Estimates, from a fitted model

For each compound: ML-estimated band-gap energy [electron volts]; ML-estimated bulk modulus K [gigapascals]
Sr₁.₈₅Ba₀.₁₅Ca₂P₂O | 1.78, 59
In₃ClO₄ (space group C2/c) | 3.21, 100
Ba₃Ru₃W₂O₁₅ | 1.03, 90
Sm₂MnW₅Br₂O₁₃ | 1.67, 100
Na₀.₀₃K₀.₉₇InSnS₄ | 2.46, 20
HgAl₄As₄Te | 1.61, 67
SmNaTi₂Se₆ | 0.57, 43
Ba₁.₀₅₈₄Sr₀.₇₀₅₆H₂.₅₂₉I | 3.09, 27
Li₁.₀₃O₁.₉S₀.₁ | 4.11, 50
Rb₂Mg₃O₄ (space group Ibam) | 5.17, 70
DyGePS₆ | 2.74, 37
Cs₀.₀₅Ta₂Tl₃.₉₅S₁₁ | 1.69, 21
AgCu2TaS3.94O0.06 | 2.67, 36
OsAlSe | 0.99, 130
CuGa₀.₉₉In₀.₀₁S₂ | 2.44, 90
Gd0.12Lu1.88SO2 | 4.63, 130
Zn₀.₉₇Mg₀.₀₃Sb (space group P6₃/mmc) | 0.62, 53
AgGa₀.₄In₀.₆Se₂ | 1.47, 47
RbCu₂BiSe₃ | 0.92, 30
Sr₂LaSbO₆ | 4.04, 130
ZrGe₀.₈C₀.₂O₄ | 5.52, 220
Cs₄Sn₃PdC₃Cl₂₁ | 2.74, 10
Co₄Nb₂O₈.₉₅S₀.₀₅ | 2.34, 160
Zn₀.₈₃Mg₀.₁₇Se | 2.88, 62
Na4MnSbO6 | 2.30, 90
Zn₀.₈₂O₀.₈₅Ga₀.₁₈P₀.₁₅ | 2.69, 120
Ge₀.₉Si₀.₁Cl₄ | 5.36, 7.9
Zn₄SiS₆ (space group Cc) | 3.59, 60
SiGaTe | 1.47, 36
Cs3Yb(PO4)2 | 3.89, 50
BiAg(GeSe₃)₂ | 1.23, 35
Ba₁.₈₁₂H₂.₆₁₈Br₀.₉Cl₀.₁ | 3.09, 29